Estimates, from a fitted model

Columns: ML-estimated high-frequency dielectric constant; ML-estimated thermal conductivity k [W/(cm K)]; ML-estimated polycrystalline bulk modulus [GPa]; ML-estimated linear thermal expansion coefficient [10⁻⁶ K⁻¹]; ML-estimated E_g [eV]
Cs2In3O8, 3.25, 0.021, 61, 18.4, 3.02
Lu2Se3, 6.4, 0.031, 55, 9.5, 2.41
K$_6$LiCe$_2$Cl$_{13}$, 2.42, 0.008, 20.1, 27.0, 3.72
As$_2$Ba$_3$, 9.6, 0.009, 33.5, 17.0, 0.85
Sb$_2$Se$_{2.4}$O$_{0.6}$, 15.1, 0.0080, 32.5, 18.2, 1.14
TlI3 (R-3), 7.3, 0.0043, 10.7, 40.5, 1.42
TlGaO2, 4.57, 0.026, 67, 10.2, 3.16
Cs3NiTe3, 5.1, 0.0048, 12.5, 31.7, 1.05
PbZr$_{0.24}$Ti$_{0.76}$O$_3$ (P4mm), 5.7, 0.017, 76, 6.6, 3.72
Bi$_{0.52}$Y$_{0.48}$VO$_4$, 4.92, 0.023, 115, 6.7, 2.60
ScSnN$_3$, 7.5, 0.12, 187, 7.2, 1.90
LaZnAsS0.08O0.92, 8.9, 0.027, 78, 13.0, 1.48
Se$_2$TlSi, 7.5, 0.010, 24.3, 17.2, 1.81
NiGa$_2$Se$_4$, 8.2, 0.037, 39.1, 11.9, 1.17
Ce$_2$SeO$_7$, 4.09, 0.037, 108, 8.9, 3.04
Ag$_{0.96}$Na$_{0.04}$GaSe$_2$, 6.9, 0.008, 51, 7.2, 1.81